Estimated by a model fitted to DFT

According to surrogate r2SCAN+rVV10, δ-ZnCl2(110) covered by orthorhombic ZnSiN2(100) has a work of separation of 1.2 J/m². According to surrogate r2SCAN+rVV10, α-Ta(110) covered by trigonal SiTe2(0001) has a work of separation of 2.9 J/m². According to surrogate r2SCAN+rVV10, hexagonal SrCuAs(11-20) covered by δ-Ni2Si(101) (remark: this method failed a lab check: work of separation) has a work of separation of 2 J/m². According to surrogate r2SCAN+rVV10, orthorhombic BiF3(101) covered by orthorhombic ZrSi(001) (remark: this method failed a lab check: work of separation) has a work of separation of 1.7 J/m². At the surrogate r2SCAN+rVV10 level, fcc Co(111) covered by bcc V(111) shows a work of separation of 4.7 J/m². According to surrogate r2SCAN+rVV10, tetragonal ZnGa2Se4(001) covered by tetragonal BaTe3(001) has a work of separation of 0.6 J/m². At the surrogate r2SCAN+rVV10 level, the TiC(110) (rock salt structure)–Al(001) interface (remark: this method has passed no lab check, and failed one on pairs that react) shows a work of separation of 3.7 J/m². According to surrogate r2SCAN+rVV10, monoclinic Li3TaO4(001) covered by rhombohedral SrNiF6(11-20) has a work of separation of 0.9 J/m². At the surrogate r2SCAN+rVV10 level, hexagonal AuSn(10-11) covered by cubic ZrC(100) shows a work of separation of 1.8 J/m². According to surrogate r2SCAN+rVV10, trigonal Ta2C(0001) covered by fcc Ac(111) has a work of separation of 2.8 J/m². At the surrogate r2SCAN+rVV10 level, L10 NbIr(100) covered by hexagonal Hf(10-11) shows a work of separation of 5.8 J/m². At the surrogate r2SCAN+rVV10 level, tetragonal TiGa3(001) covered by rhombohedral Y2C(0001) shows a work of separation of 2.7 J/m². According to surrogate r2SCAN+rVV10, Pmmn Cu3Al(001) on R-3c Al2O3(11-23) (remark: this method failed a lab check: work of separation) has a work of separation of 1.8 J/m². At the surrogate r2SCAN+rVV10 level, cubic Na2S(110) covered by cubic Si(100) shows a work of separation of 0.9 J/m². According to surrogate r2SCAN+rVV10, orthorhombic Li2PdO2(001) covered by orthorhombic IrSi(010) (remark: this method failed a lab check: work of separation) has a work of separation of 1 J/m². According to surrogate r2SCAN+rVV10, I4/mmm In(001) on C2/m Y2Si2O7(110) (remark: this method failed a lab check: work of separation) has a work of separation of 0.5 J/m².